Estimated by a model fitted to DFT

With estimated hybrid DFT (HSE06), we obtain for Ge on Ga's site next to Hf on Ga's site in zinc-blende GaAs in F-43m a pair binding energy (positive means attraction) for (Ge$_{\mathrm{Ga}}$-Hf$_{\mathrm{Ga}}$)$^{0}$ formed from Ge$_{\mathrm{Ga}}^{+1}$ + Hf$_{\mathrm{Ga}}^{+1}$ + 2 e⁻ of -0.24 eV.

Calculations on the Cr–K complex (Cr$_{\mathrm{i}}$–K$_{\mathrm{i}}$) in θ-aluminum oxide with estimated hybrid DFT (HSE06) yield a pair binding energy (positive means attraction) for (Cr$_{\mathrm{i}}$-K$_{\mathrm{i}}$)$^{+4}$ formed from Cr$_{\mathrm{i}}^{+3}$ + K$_{\mathrm{i}}^{+1}$ of -1.12 eV.

Calculations on Ba on Ga's site next to Cl on N's site in wurtzite GaN in P63mc with surrogate hybrid DFT (HSE06) yield a pair binding energy (positive means attraction) for (Ba$_{\mathrm{Ga}}$-Cl$_{\mathrm{N}}$)$^{+2}$ formed from Ba$_{\mathrm{Ga}}^{0}$ + Cl$_{\mathrm{N}}^{+2}$ of 0.66 eV.

Calculations on the C–Ca complex (C$_{\mathrm{Zr}}$–Ca$_{\mathrm{Zr}}$) in monoclinic zirconium dioxide in P2$_{1}$/c with ML-hybrid DFT (HSE06) yield a pair binding energy (positive means attraction) for Fermi level at the conduction band minimum of -0.89 eV.

With ML-estimated hybrid DFT (HSE06), we obtain for the Li–Mn complex (Li$_{\mathrm{Mg}}$–Mn$_{\mathrm{Mg}}$) in magnesia a pair binding energy (positive means attraction) for Fermi level in the middle of the gap of 0.06 eV.

Calculations on N on O's site next to Nb on Si's site in alpha-quartz SiO2 in P3221 with ML-predicted hybrid DFT (HSE06) yield a pair binding energy (positive means attraction) for (N$_{\mathrm{O}}$-Nb$_{\mathrm{Si}}$)$^{0}$ formed from N$_{\mathrm{O}}^{-1}$ + Nb$_{\mathrm{Si}}^{+1}$ of 2.29 eV.

Calculations on Al on Ge's site next to interstitial H in zinc-blende SiGe in F-43m (an ordered alloy) with ML-hybrid DFT (HSE06) yield a pair binding energy (positive means attraction) for (Al$_{\mathrm{Ge}}$-H$_{\mathrm{i}}$)$^{-2}$ formed from Al$_{\mathrm{Ge}}^{-1}$ + H$_{\mathrm{i}}^{-1}$ of -0.25 eV.

With ML-predicted hybrid DFT (HSE06), we obtain for the Fe–Ta complex (Fe$_{\mathrm{Ga}}$–Ta$_{\mathrm{Zn}}$) in IGZO in P2/m (ordered alloy) a pair binding energy (positive means attraction) for Fermi level at the conduction band minimum of 0.61 eV.

With estimated hybrid DFT (HSE06), we obtain for the Fe–N complex (Fe$_{\mathrm{Hf}}$–N$_{\mathrm{O}}$) in ferroelectric orthorhombic hafnia a pair binding energy (positive means attraction) for (Fe$_{\mathrm{Hf}}$-N$_{\mathrm{O}}$)$^{-1}$ formed from Fe$_{\mathrm{Hf}}^{-1}$ + N$_{\mathrm{O}}^{0}$ of 0.47 eV.

Calculations on the Sc–Ti complex (Sc$_{\mathrm{In}}$–Ti$_{\mathrm{In}}$) in bixbyite indium(III) oxide in Ia$\bar{3}$ with ML-predicted hybrid DFT (HSE06) yield a pair binding energy (positive means attraction) for (Sc$_{\mathrm{In}}$-Ti$_{\mathrm{In}}$)$^{+1}$ formed from Sc$_{\mathrm{In}}^{0}$ + Ti$_{\mathrm{In}}^{+1}$ of 0.07 eV.

Calculations on Ge on Al's site next to Sn on Al's site in wurtzite AlN in P63mc with surrogate hybrid DFT (HSE06) yield a pair binding energy (positive means attraction) for (Ge$_{\mathrm{Al}}$-Sn$_{\mathrm{Al}}$)$^{-2}$ formed from Ge$_{\mathrm{Al}}^{-1}$ + Sn$_{\mathrm{Al}}^{-1}$ of 0.37 eV.

Calculations on the P–Sn complex (P$_{\mathrm{N}}$–Sn$_{\mathrm{Si}}$) in sinoite (disilicon dinitride oxide) with surrogate hybrid DFT (HSE06) yield a pair binding energy (positive means attraction) for (P$_{\mathrm{N}}$-Sn$_{\mathrm{Si}}$)$^{-2}$ formed from P$_{\mathrm{N}}^{0}$ + Sn$_{\mathrm{Si}}^{-2}$ of 0.78 eV.

Calculations on the In–vacancy complex (In$_{\mathrm{Zn}}$–v$_{\mathrm{Se}}$) in zinc(II) selenide with ML-estimated hybrid DFT (HSE06) yield a pair binding energy (positive means attraction) for neutral defects of 0.8 eV.

Calculations on the Li–Mg complex (Li$_{\mathrm{Si}}$–Mg$_{\mathrm{Si}}$) in β-silicon nitride with estimated hybrid DFT (HSE06) yield a pair binding energy (positive means attraction) for neutral defects of 1.73 eV.

With surrogate hybrid DFT (HSE06), we obtain for the B–Y complex (B$_{\mathrm{C}}$–Y$_{\mathrm{C}}$) in carbon in Fd$\bar{3}$m a pair binding energy (positive means attraction) for (B$_{\mathrm{C}}$-Y$_{\mathrm{C}}$)$^{0}$ formed from B$_{\mathrm{C}}^{-1}$ + Y$_{\mathrm{C}}^{+1}$ of 2.16 eV.

Calculations on Si on Ge's site next to Sn on Ge's site in diamond-cubic Ge in Fd-3m with ML-hybrid DFT (HSE06) yield a pair binding energy (positive means attraction) for neutral defects of 0.01 eV.

With estimated hybrid DFT (HSE06), we obtain for the N–Zr complex (N$_{\mathrm{O}}$–Zr$_{\mathrm{i}}$) in zirconium orthosilicate in I4$_{1}$/amd a pair binding energy (positive means attraction) for Fermi level in the middle of the gap of 2.97 eV.

With ML-hybrid DFT (HSE06), we obtain for the C–Mg complex (C$_{\mathrm{O}}$–Mg$_{\mathrm{Ge}}$) in α-quartz germania a pair binding energy (positive means attraction) for (C$_{\mathrm{O}}$-Mg$_{\mathrm{Ge}}$)$^{-2}$ formed from C$_{\mathrm{O}}^{0}$ + Mg$_{\mathrm{Ge}}^{-2}$ of -0.43 eV.

Calculations on Hf on Y's site next to Lu on Y's site in cubic Y2O3 in Ia-3 with surrogate hybrid DFT (HSE06) yield a pair binding energy (positive means attraction) for (Hf$_{\mathrm{Y}}$-Lu$_{\mathrm{Y}}$)$^{+1}$ formed from Hf$_{\mathrm{Y}}^{+1}$ + Lu$_{\mathrm{Y}}^{0}$ of 0.07 eV.

With ML-hybrid DFT (HSE06), we obtain for Li on Be's site next to a vacancy of O in wurtzite BeO in P63mc a pair binding energy (positive means attraction) for neutral defects of 4.82 eV.

Calculations on S on C's site next to interstitial Li in 3C-SiC in F-43m with ML-predicted hybrid DFT (HSE06) yield a pair binding energy (positive means attraction) for neutral defects of -0.4 eV.

With surrogate hybrid DFT (HSE06), we obtain for the Ta–Te complex (Ta$_{\mathrm{Hf}}$–Te$_{\mathrm{O}}$) in ordered Hf$_{0.5}$Zr$_{0.5}$O$_{2}$ in Pc (ordered alloy) a pair binding energy (positive means attraction) for Fermi level at the conduction band minimum of 0.72 eV.

With ML-hybrid DFT (HSE06), we obtain for the C–N complex (C$_{\mathrm{Se}}$–N$_{\mathrm{i}}$) in 2H-tungsten diselenide a pair binding energy (positive means attraction) for (C$_{\mathrm{Se}}$-N$_{\mathrm{i}}$)$^{0}$ formed from C$_{\mathrm{Se}}^{-1}$ + N$_{\mathrm{i}}^{+1}$ of 2.49 eV.

Calculations on the Ag–Ti complex (Ag$_{\mathrm{Sc}}$–Ti$_{\mathrm{Sc}}$) in cubic scandia in Ia$\bar{3}$ with ML-hybrid DFT (HSE06) yield a pair binding energy (positive means attraction) for (Ag$_{\mathrm{Sc}}$-Ti$_{\mathrm{Sc}}$)$^{-1}$ formed from Ag$_{\mathrm{Sc}}^{-2}$ + Ti$_{\mathrm{Sc}}^{+1}$ of 0.77 eV.

Calculations on Cu on Ga's site next to Ge on Ga's site in zinc-blende GaSb in F-43m with ML-hybrid DFT (HSE06) yield a pair binding energy (positive means attraction) for (Cu$_{\mathrm{Ga}}$-Ge$_{\mathrm{Ga}}$)$^{0}$ formed from Cu$_{\mathrm{Ga}}^{-1}$ + Ge$_{\mathrm{Ga}}^{+1}$ of 0.28 eV.

With ML-estimated hybrid DFT (HSE06), we obtain for the Si–C complex (Si$_{\mathrm{Ti}}$–C$_{\mathrm{i}}$) in tetragonal STO a pair binding energy (positive means attraction) for (Si$_{\mathrm{Ti}}$-C$_{\mathrm{i}}$)$^{-2}$ formed from Si$_{\mathrm{Ti}}^{0}$ + C$_{\mathrm{i}}^{-2}$ of 0.34 eV.

With ML-predicted hybrid DFT (HSE06), we obtain for Lu on La's site next to a vacancy of O in hexagonal La2O3 in P-3m1 a pair binding energy (positive means attraction) for Fermi level in the middle of the gap of 0.33 eV.

Calculations on Al on Si's site next to Li on Si's site in diamond cubic Si in Fd-3m with ML-predicted hybrid DFT (HSE06) yield a pair binding energy (positive means attraction) for neutral defects of 1.33 eV.

Calculations on the La–F complex (La$_{\mathrm{Ga}}$–F$_{\mathrm{i}}$) in monoclinic gallium(III) oxide with ML-predicted hybrid DFT (HSE06) yield a pair binding energy (positive means attraction) for (La$_{\mathrm{Ga}}$-F$_{\mathrm{i}}$)$^{0}$ formed from La$_{\mathrm{Ga}}^{0}$ + F$_{\mathrm{i}}^{0}$ of 0.68 eV.

Calculations on the Be–O complex (Be$_{\mathrm{Mo}}$–O$_{\mathrm{S}}$) in 2H-molybdenum disulphide in P6$_{3}$/mmc with ML-hybrid DFT (HSE06) yield a pair binding energy (positive means attraction) for Fermi level at the valence band maximum of 0.42 eV.

With surrogate hybrid DFT (HSE06), we obtain for Li on Ga's site next to Si on Ga's site in zinc-blende GaP in F-43m a pair binding energy (positive means attraction) for Fermi level at the conduction band minimum of 0.77 eV.

Calculations on the Mo–Sc complex (Mo$_{\mathrm{Zn}}$–Sc$_{\mathrm{Zn}}$) in zinc(II) oxide with ML-predicted hybrid DFT (HSE06) yield a pair binding energy (positive means attraction) for (Mo$_{\mathrm{Zn}}$-Sc$_{\mathrm{Zn}}$)$^{+3}$ formed from Mo$_{\mathrm{Zn}}^{+2}$ + Sc$_{\mathrm{Zn}}^{+1}$ of -0.85 eV.